Machine-learning estimates, not calculations

{"formula": "C49-structured TiSi2(001)–Ir(001) interface", "xc": "estimated r²SCAN+rVV10", "remark": "this method has passed no lab check, and failed one on pairs that react", "ideal work of separation [J/m^2]": 5.28}